{"formula": "MgCuF6", "sg": "R-3, #148", "xc": "ML-r2SCAN meta-GGA", "electron effective mass [electron masses]": 12.3}
{"formula": "amorphous lanthanum yttrium oxide (Y/(La+Y) = 0.08)", "xc": "ML-r2SCAN meta-GGA", "remark": "a learned potential made the glass", "static dielectric constant": 25.8}